Estimates, from a fitted model

The ML-estimated fundamental gap of Mn2O3Se2Y2 is 1.7 eV.
The ML-estimated fundamental gap of Cu6TaNb0.4As0.6S8 is 2.1 eV.
The ML-estimated fundamental gap of Nd1.8Tb0.2Mn2O7 is 2.0 eV.
The ML-estimated fundamental gap of SnS1.83Se0.17 is 1.8 eV.
The ML-estimated fundamental gap of CoCu2GeSe4 is 0.77 eV.
The ML-estimated fundamental gap of Rb0.5Cs0.5Cl is 7.8 eV.
The ML-estimated fundamental gap of EuCu2GeSe3.7S0.3 is 1.9 eV.
The ML-estimated fundamental gap of Cs2Ge2Pt is 0.54 eV.